Machine-learning estimates, not calculations

We ran ML-predicted r2SCAN+rVV10 on InGaO3(0001) on a CsS(011) substrate and found that its work of separation is 0.6 J/m².

When KPrO2(10-14) on a RuSi(100) substrate is calculated with ML-predicted r2SCAN+rVV10, the work of separation is 1 J/m².

When TiTc(110) on an Ir(110) substrate is calculated with ML-predicted r2SCAN+rVV10, the work of separation is 5.7 J/m².

When LiTl(110) on a Rh(110) substrate is calculated with ML-predicted r2SCAN+rVV10, the work of separation is 3.1 J/m².

When KCl(110) on a LuVO4(100) substrate is calculated with ML-predicted r2SCAN+rVV10, the work of separation is 0.6 J/m².

We ran ML-predicted r2SCAN+rVV10 on HoAs(100) on a Bi2Ir2O7(110) substrate and found that its work of separation is 2.3 J/m².

We ran ML-predicted r2SCAN+rVV10 on SmSI(0001) on a cubic C(111) substrate and found that its work of separation is 0.5 J/m².

We ran ML-predicted r2SCAN+rVV10 on VN(100) on a SrP(10-10) substrate (remark: this method failed a lab check: work of separation) and found that its work of separation is 1.2 J/m².

When zircon-type YVO4(100) covered by Rh(111) is calculated with ML-predicted r2SCAN+rVV10 (remark: this method failed a lab check: a work of adhesion's change between two substrates), the work of separation is 1.1 J/m².

When Lu(0001) on a RuB2(100) substrate is calculated with ML-predicted r2SCAN+rVV10, the work of separation is 4.3 J/m².

We ran ML-predicted r2SCAN+rVV10 on Pnma ZrGe(010) on F-43m GaP(100) (remark: this method failed a lab check: work of separation) and found that its work of separation is 1.9 J/m².

When Cu(100) on a Li(110) substrate is calculated with ML-predicted r2SCAN+rVV10, the work of separation is 2 J/m².

When CoSn2(101) on a Co2FeGa(100) substrate is calculated with ML-predicted r2SCAN+rVV10, the work of separation is 2.7 J/m².

We ran ML-predicted r2SCAN+rVV10 on Ti5Se4(100) on a RuSi(110) substrate (remark: this method failed a lab check: work of separation) and found that its work of separation is 1.5 J/m².

We ran ML-predicted r2SCAN+rVV10 on olivine-type BeAl2O4(100) covered by Mg(0001) (remark: this method failed a lab check: a work of adhesion's change between two substrates) and found that its work of separation is 1.7 J/m².

We ran ML-predicted r2SCAN+rVV10 on Au(111) on ZrC(001) (rock salt structure) (remark: this method has passed no lab check, and failed one on pairs that react) and found that its work of separation is 2 J/m².

We ran ML-predicted r2SCAN+rVV10 on Lu(10-10) on a BaSe(100) substrate (remark: this method failed a lab check: work of separation) and found that its work of separation is 0.9 J/m².

We ran ML-predicted r2SCAN+rVV10 on Imm2 Cu2GeTe3(101) on P63/mmc Hf(10-11) and found that its work of separation is 2.7 J/m².

We ran ML-predicted r2SCAN+rVV10 on YFeO3(001) on a La2Hf2O7(110) substrate and found that its work of separation is 1.3 J/m².

We ran ML-predicted r2SCAN+rVV10 on P41212 SiO2(100) on R-3m B(11-20) and found that its work of separation is 3 J/m².

When Mg(0001) on YPO4(100) (zircon structure) is calculated with ML-predicted r2SCAN+rVV10 (remark: this method failed a lab check: a work of adhesion's change between two substrates), the work of separation is 0.7 J/m².

We ran ML-predicted r2SCAN+rVV10 on Os(0001) on a Pt(100) substrate and found that its work of separation is 5.2 J/m².

When Cmcm VB(001) on Pnma ZrPtGe(101) is calculated with ML-predicted r2SCAN+rVV10, the work of separation is 4 J/m².

When P63/mmc Ti3AlC2(0001) on P312 SrGeTeO6(0001) is calculated with ML-predicted r2SCAN+rVV10 (remark: this method failed a lab check: work of separation), the work of separation is 0.5 J/m².